Surrogate-model predictions for known or invented materials

## Ag2PtBa6 (P21/c, no. 14)
ML-r2SCAN meta-GGA results
formation energy with SOC: -0.33 eV atom⁻¹

## GaPtMgCa (Cmc21, no. 36)
ML-r2SCAN meta-GGA results
absorptive part ε_2 of the complex permittivity for 633 nm light: 11.6

## Ni2Sn (P63/mmc)
ML-r2SCAN meta-GGA results
plasmonic FOM (−Re ε/Im ε) at 633 nm: 0.17

## CaZr4(AsO4)6 (R-3)
ML-r2SCAN meta-GGA results
wavenumber of the most intense infrared band: 814 cm⁻¹

## Sc11Y28 (Imm2, no. 44)
ML-r2SCAN meta-GGA results
elastic stiffness constant C66: 28.5 GPa

## TiNbTa (I4mm, no. 107)
ML-r2SCAN meta-GGA results
electrical resistivity times electron mean free path (ρ·λ) for transport along the best axis: 6.02 ×10⁻¹⁶ Ω m²

## Bi3AuBa (Pmn21, no. 31)
ML-r2SCAN+rVV10 results
Im ε_inter at ħω = 1.5 eV: 23.9

## Ti3RhGa3Ge2 (P-62m)
ML-r2SCAN meta-GGA results
lowest-energy plasmon: 17.1 eV